Predictions of a model fitted to DFT for known or invented materials (not simulated directly).

| Crystal | Theory | Remark | Volumetric mass density [g/cc] |
|---|---|---|---|
| amorphous Zr69Ba31 oxide | ML-r²SCAN+rVV10 | a learned potential made the glass | 5.3 |
| amorphous HfTaMgOx (Hf:Ta:Mg = 45:35:20) | ML-r²SCAN+rVV10 | a learned potential made the glass | 8.1 |
| amorphous SnPGaOx (Sn:P:Ga = 51:30:19) | ML-r²SCAN+rVV10 | a learned potential made the glass | 4.9 |
| amorphous TiTeBiNbOx (Ti:Te:Bi:Nb = 37:22:20:21) | ML-r²SCAN+rVV10 | a learned potential made the glass | 5.5 |
| amorphous ZrScTaMgOx (Zr:Sc:Ta:Mg = 43:36:18:3) | ML-r²SCAN+rVV10 | a learned potential made the glass | 5.6 |
| amorphous Ta80Hf20 | ML-r2SCAN | a learned potential made the glass | 15.3 |
| amorphous La–Sb–S (22 at.% La, 31 at.% Sb and 47 at.% S) | ML-r²SCAN+rVV10 | a learned potential made the glass | 5.1 |
| amorphous Ge–Te–Se (16 at.% Ge, 40 at.% Te and 44 at.% Se) | ML-r²SCAN+rVV10 | a learned potential made the glass | 4.9 |
| amorphous Fe–Zr–P (65 at.% Fe, 18 at.% Zr and 17 at.% P) | ML-r2SCAN | a learned potential made the glass | 7.0 |
| amorphous Al-Si-O-N (cation ratio Al:Si = 52:48, N/(N+O) = 0.42) | ML-r²SCAN+rVV10 | a learned potential made the glass | 3.0 |
| amorphous GaZnOx (Ga:Zn = 58:42) | ML-r²SCAN+rVV10 | a learned potential made the glass | 5.3 |
| amorphous TaZrLaTeOx (Ta:Zr:La:Te = 61:18:17:4) | ML-r²SCAN+rVV10 | a learned potential made the glass | 7.1 |
| amorphous Te67Al22La11 oxide | ML-r²SCAN+rVV10 | a learned potential made the glass | 5.2 |
| amorphous In–Ge–Sb–S (30 at.% In, 21 at.% Ge, 28 at.% Sb and 21 at.% S) | ML-r²SCAN+rVV10 | a learned potential made the glass | 5.6 |
| amorphous Si52Zr35Al13 oxide | ML-r²SCAN+rVV10 | a learned potential made the glass | 3.4 |
| amorphous AlSiTiOx (Al:Si:Ti = 60:34:6) | ML-r²SCAN+rVV10 | a learned potential made the glass | 2.9 |
| amorphous Fe–Nb–B (64 at.% Fe, 25 at.% Nb and 11 at.% B) | ML-r2SCAN | a learned potential made the glass | 7.9 |
| amorphous Ni–Ta–W (77 at.% Ni, 19 at.% Ta and 4 at.% W) | ML-r2SCAN | a learned potential made the glass | 11.9 |
| amorphous Fe–Co–W–P (82 at.% Fe, 11 at.% Co, 2 at.% W and 5 at.% P) | ML-r2SCAN | a learned potential made the glass | 8.0 |
| amorphous As86Ti14 oxide | ML-r²SCAN+rVV10 | a learned potential made the glass | 4.0 |
| amorphous Al–As–Te (50 at.% Al, 11 at.% As and 39 at.% Te) | ML-r²SCAN+rVV10 | a learned potential made the glass | 4.4 |
| amorphous Ni–Co–B (47 at.% Ni, 39 at.% Co and 14 at.% B) | ML-r2SCAN | a learned potential made the glass | 8.6 |
| amorphous Si81Ni19 oxynitride with 47% N | ML-r²SCAN+rVV10 | a learned potential made the glass | 3.0 |
| amorphous Cu–Ta–Cr (64 at.% Cu, 23 at.% Ta and 13 at.% Cr) | ML-r2SCAN | a learned potential made the glass | 11.0 |